ML estimates for materials that may not exist.

ML-DFT-r2SCAN run on Ca4CoGa3Hf4P6Pt14 (I-4m2) finished: normalized volume derivative of the magnetic moment, (V/M)(dM/dV) = 0.9